amorphous Ag42Hf4Se54 by ML-r²SCAN+rVV10 (remark: a learned potential made the glass) -> mass density 7.04 g cm⁻³
Cc Cu2SiSe3(010) on I4/mmm Bi2O2Te(103) by ML-r²SCAN+rVV10 (remark: this method failed a lab check) -> ideal work of separation (W_sep) 0.77 J/m2
amorphous Sn0.6Zn0.28Ga0.12O1.66 by ML-r²SCAN+rVV10 (remark: a learned potential made the glass) -> mass density 6.27 g cm⁻³
crystalline V3Hf gate on a-ZrO2, with 7 O/nm² at the interface by ML-DFT-r2SCAN (remark: a learned potential made the glass) -> ideal work of separation with unrelaxed surfaces 3.17 J/m2
La9In2Fe2Sn3 (space group C2/m) by ML-DFT-r2SCAN -> unscreened plasma frequency 1.59 eV
R-3c AlF3(0001) on Fm-3m CdF2(111), fit 2 by ML-r²SCAN+rVV10 with HSE06 band edges -> ΔEv (film relative to the substrate) -1.42 eV
Li4H (space group R-3m) by ML-DFT-r2SCAN -> formation energy -0.10 eV per atom
SrSc10Ga3CuTe3S18 (space group Pm) by ML-DFT-r2SCAN -> formation energy -1.75 eV per atom
interface of PbTiO3 with KNbO3, (001) orientation, at the in-plane lattice constant of Sr0.5Pb0.5Hf0.25Ti0.75O3 by an ML model of a dielectric-dependent hybrid + spin-orbit coupling (remark: this method failed a lab check) -> ΔEc (second layer relative to the first layer) -0.48 eV
Rb4AgI3 (space group P4/mmm, tetragonal), neutral iodine monovacancy, I-rich by ML-r²SCAN+rVV10 -> formation energy 3.63 eV
TaB on Cd2SeTe(001) by ML-DFT-r2SCAN -> interfacial energy γ 1.83 J/m2
Mn4(VO4)3 (space group Cc, monoclinic) by ML-r²SCAN+U -> formation energy -2.24 eV per atom